ML estimates for possibly hypothetical materials (not first-principles results)

CsSmS2 (R-3m), interstitial Cs by ML-DFT-HSE06 (remark: further charges may be stable; 4f levels left out) => transition level above valence band (+1/0) 2.95 eV
monoclinic BiIn$_3$S$_4$ (Cc), Ga$_{In}$ center by ML-r²SCAN+rVV10 with HSE06 band edges (remark: further charges may be stable) => transition level above valence band (+1/0) 0.28 eV
tetragonal GeO$_2$ (P4$_2$/mnm), Li$_{i}$ center by ML-r²SCAN with HSE06 band edges (remark: further charges may be stable) => transition level above valence band (+1/0) 3.73 eV
RbSmSe2 (R-3m), Sm on Rb's site by ML-r²SCAN+rVV10 with HSE06 band edges (remark: further charges may be stable; 4f levels left out) => transition level above valence band (+1/0) 2.59 eV
monoclinic BS$_2$ (P2$_1$/c), P$_{S}$ center by ML-r²SCAN+rVV10 with HSE06 band edges (remark: further charges may be stable) => transition level above valence band (+1/0) 0.48 eV
cubic Ga$_3$AlN$_4$ (P-43m), N$_{Al}$ center by ML-DFT-HSE06 (remark: further charges may be stable) => transition level above valence band (+1/0) 2.32 eV
ScAlO3 (Pnma), N on O's site by ML-DFT-HSE06 (remark: further charges may be stable) => transition level above valence band (+1/0) 1.56 eV
rhombohedral BaSiF$_6$ (R-3m), Pt$_{F}$ center by ML-r²SCAN with HSE06 band edges (remark: further charges may be stable) => transition level above valence band (+1/0) 3.36 eV
monoclinic Mg$_2$As$_2$O$_7$ (C2/m), Mg$_{As}$ center by ML-r²SCAN with HSE06 band edges (remark: further charges may be stable) => transition level above valence band (+1/0) 1.35 eV
monoclinic BaIn$_2$O$_4$ (P2$_1$/c), H$_{i}$ center by ML-DFT-HSE06 (remark: further charges may be stable) => transition level above valence band (+1/0) 2.69 eV
Y3CoO6 (R-3), O vacancy by ML-DFT-HSE06 (remark: further charges may be stable) => transition level above valence band (+1/0) 2.83 eV
rhombohedral BiGa$_7$Rh$_8$F$_{48}$ (R-3), Va$_{F}$ center by ML-r²SCAN with HSE06 band edges (remark: further charges may be stable) => transition level above valence band (+1/0) 1.73 eV
monoclinic Mg$_2$V$_2$O$_7$ (P2$_1$/c), Mo$_{V}$ center by ML-DFT-HSE06 (remark: further charges may be stable) => transition level above valence band (+1/0) 3.67 eV
tetragonal Zn$_3$BeTe$_4$ (I-42m), Ge$_{Zn}$ center by ML-r²SCAN+rVV10 with HSE06 band edges (remark: further charges may be stable) => transition level above valence band (+1/0) 0.82 eV
cubic C (Fd-3m), N$_{C}$ center by ML-DFT-HSE06 (remark: further charges may be stable) => transition level above valence band (+1/0) 3.35 eV
tetragonal Li$_2$CaGeO$_4$ (I-42m), vanadium-for-Ge substitution by ML-DFT-HSE06 (remark: further charges may be stable) => transition level above valence band (+1/0) 3.62 eV
orthorhombic MgHf$_2$O$_5$ (Cmcm), Hf$_{i}$ center by ML-DFT-HSE06 (remark: further charges may be stable) => transition level above valence band (+1/0) 5.54 eV
Cu2CdSnSe2S2 (Fmm2), Sr on Cd's site by ML-DFT-HSE06 (remark: further charges may be stable) => transition level above valence band (+1/0) 0.01 eV
monoclinic Sr$_6$Pd$_5$O$_{15}$ (C2), Cl$_{O}$ center by ML-DFT-HSE06 (remark: further charges may be stable) => transition level above valence band (+1/0) 1.29 eV
hexagonal Li$_2$Ca$_6$Sn$_3$At$_2$ (P6$_3$mc), Sn$_{i}$ center by ML-DD-RSH-CAM (remark: further charges may be stable) => transition level above valence band (+1/0) 0.29 eV
orthorhombic BaZn$_2$Si$_2$O$_7$ (Cmcm), Au$_{Zn}$ center by ML-DFT-HSE06 (remark: further charges may be stable) => transition level above valence band (+1/0) 1.07 eV
C4H10N2O (P21/c), H on N's site by ML-r²SCAN with HSE06 band edges (remark: further charges may be stable) => transition level above valence band (+1/0) 1.22 eV
orthorhombic Ta$_2$Pd$_3$Se$_8$ (Pbam), Va$_{Se}$ center by ML-DFT-HSE06 (remark: further charges may be stable) => transition level above valence band (+1/0) 0.31 eV
rhombohedral Mg$_2$BrCl$_3$ (R-3m), Ti$_{Mg}$ center by ML-DFT-HSE06 (remark: further charges may be stable) => transition level above valence band (+1/0) 2.91 eV
tetragonal ErPO$_4$ (I4$_1$/amd), Zr$_{Er}$ center by ML-DFT-HSE06 (remark: further charges may be stable; 4f levels left out) => transition level above valence band (+1/0) 5.20 eV
tetragonal AgMg$_2$InS$_4$ (I-42m), Li$_{Mg}$ center by ML-r²SCAN with HSE06 band edges (remark: further charges may be stable) => transition level above valence band (+1/0) 0.33 eV
cubic PbS (Fm-3m), Ga$_{Pb}$ center by ML-DD-RSH-CAM (remark: further charges may be stable) => transition level above valence band (+1/0) 0.48 eV
orthorhombic Bi$_2$O$_2$(SO$_4$) (Ccce), F$_{O}$ center by ML-r²SCAN with HSE06 band edges (remark: further charges may be stable) => transition level above valence band (+1/0) 3.53 eV
monoclinic BaCuTeZn (P2$_1$/c), Ba$_{Cu}$ center by ML-DFT-HSE06 (remark: further charges may be stable) => transition level above valence band (+1/0) 1.22 eV
orthorhombic MgBe$_3$O$_4$ (Pmn2$_1$), S$_{O}$ center by ML-r²SCAN with HSE06 band edges (remark: further charges may be stable) => transition level above valence band (+1/0) 1.46 eV
orthorhombic K$_2$TiO$_3$ (Cmcm), N$_{O}$ center by ML-DFT-HSE06 (remark: further charges may be stable) => transition level above valence band (+1/0) 1.28 eV
orthorhombic CaMgSi (Pnma), B$_{Si}$ center by ML-r²SCAN with HSE06 band edges (remark: further charges may be stable) => transition level above valence band (+1/0) 0.01 eV